Machine-learning estimates (not calculations):

When LaNb4O6 (space group P4/mmm) is calculated with ML-r2SCAN, the longitudinal speed of sound is 7.22 km s⁻¹.
We ran ML-r2SCAN on AuZnZr2 (space group P4/mmm) and found that its longitudinal speed of sound is 4.16 km s⁻¹.
When Be5Rh (space group F-43m) is calculated with ML-r2SCAN, the longitudinal speed of sound is 8.66 km s⁻¹.
When Al4Au2CdCu6Mg3Te16 (space group P1) is calculated with ML-r2SCAN, the longitudinal speed of sound is 3.65 km s⁻¹.
When Zn4Cu5Au (space group P-1) is calculated with ML-r2SCAN, the longitudinal speed of sound is 4.37 km s⁻¹.
We ran ML-r2SCAN+rVV10 on Ba2GaScSe5 (space group P-1) and found that its longitudinal speed of sound is 3.70 km s⁻¹.
We ran ML-r2SCAN on Pa5Rh3Si2 (space group I213) and found that its longitudinal speed of sound is 3.96 km s⁻¹.
When Ca2Cl2O6Se2Sn (space group P21/c) is calculated with ML-r2SCAN+U, the longitudinal speed of sound is 4.23 km s⁻¹.
We ran ML-r2SCAN on Nb2O3 (space group R-3) and found that its longitudinal speed of sound is 6.62 km s⁻¹.
When Y4CaNi (space group F-43m) is calculated with ML-r2SCAN, the longitudinal speed of sound is 3.90 km s⁻¹.
When Sr2InGa (space group P4/mmm) is calculated with ML-r2SCAN, the longitudinal speed of sound is 3.54 km s⁻¹.
We ran ML-r2SCAN on CsCuPPtRh3S6 (space group C2/m) and found that its longitudinal speed of sound is 4.36 km s⁻¹.
When MgPd2S3 (space group Immm) is calculated with ML-r2SCAN, the longitudinal speed of sound is 4.96 km s⁻¹.
When Ag4Mg2Y (space group I4/mmm) is calculated with ML-r2SCAN, the longitudinal speed of sound is 3.98 km s⁻¹.
When CrCu4O8Pd3 (space group C2/m) is calculated with ML-r2SCAN, the longitudinal speed of sound is 5.50 km s⁻¹.
When BaGd2MgTiO16 (space group P1) is calculated with ML-r2SCAN, the longitudinal speed of sound is 4.62 km s⁻¹.
We ran ML-r2SCAN on AuSbZnZr (space group Pmmm) and found that its longitudinal speed of sound is 4.13 km s⁻¹.
When Ti7As12 (space group P-1) is calculated with ML-r2SCAN, the longitudinal speed of sound is 5.64 km s⁻¹.
When BaGaLaO7Zn3 (space group P63mc) is calculated with ML-r2SCAN, the longitudinal speed of sound is 5.41 km s⁻¹.
We ran ML-r2SCAN on FeGa2La4Ni6Si2 (space group I-4m2) and found that its longitudinal speed of sound is 4.34 km s⁻¹.
When Hf2ScCu5Ir6 (space group P6/mmm) is calculated with ML-r2SCAN, the longitudinal speed of sound is 4.78 km s⁻¹.
When Bi4CdSr2Zn (space group I-4m2) is calculated with ML-r2SCAN+rVV10, the longitudinal speed of sound is 2.97 km s⁻¹.
We ran ML-r2SCAN on HgSSeZn (space group R3m) and found that its longitudinal speed of sound is 3.72 km s⁻¹.
When P2S3Sc6Si (space group C2/m) is calculated with ML-r2SCAN, the longitudinal speed of sound is 7.40 km s⁻¹.